| formula | space group | theory | result |
|---|---|---|---|
| ScHf2Ru5 | Pbam | ML-DFT-r2SCAN | DOS at E_F with SOC 0.83 per eV per atom |
| LaIr2Zn4 | P42/mnm | ML-DFT-r2SCAN | reflectance at 450 nm 55.1 % |
| KLaTe4 | P4/nbm | ML-DFT-r2SCAN | ε_ion 3.78 |
| lithium thallium iron oxide (Li3Tl3FeO8) | C2/m | ML-r2SCAN shifted to the HSE06 gap | long-wavelength refractive index 2.38 |
| LaRu2 | I4/mmm | ML-DFT-r2SCAN | elastic modulus (E) 67 GPa |
| NbP(101)/CsBr(100) | - | ML-r2SCAN+rVV10 | smallest cross-interface atomic separation 2.73 Å |
| Ba3CeScS6 | R-3c | ML-r2SCAN shifted to the HSE06 gap | Δn(λ → ∞) 0.108 |
| ruthenium arsenide (Ru2As) | I4/mmm | ML-DFT-r2SCAN | unscreened Drude plasma energy 5.90 eV |
| Sc6P2S | P2_1/c | ML-DFT-r2SCAN | visible light transmission (VLT) through a 10 nm film 41.6 % |
| Y2IrZn3Ga4 intermetallic | P-4m2 | ML-DFT-r2SCAN | reflectance at 633 nm 58.3 % |
| scandium bismuth germanide (ScBiGe2) | P4/mmm | ML-DFT-r2SCAN | unscreened Drude plasma energy 7.35 eV |
| strontium calcium magnesium telluride (Sr12Ca2MgTe15) | C2/m | ML-r2SCAN+rVV10 | 13 component of the elastic stiffness tensor in Voigt notation 24 GPa |
| yttrium scandium nickel oxide (Y3ScNi2O8) | Immm | ML-r2SCAN+U | FM stabilisation energy against the most favourable competing order -52 meV per magnetic atom |
| Yb2Ir4GaSi3 | P-4m2 | ML-DFT-r2SCAN | DOS at E_F with SOC 1.11 per eV per atom |
| Cu5Mn2(PO4)4(OH)2 | P-1 | ML-r2SCAN+U | average sound speed v_avg 3.74 km s⁻¹ |
| hafnium aluminum carbide (Hf2AlC) | P6_3/mmc | ML-DFT-r2SCAN | plasmonic quality factor −ε_1/ε_2 at 633 nm 0.01 |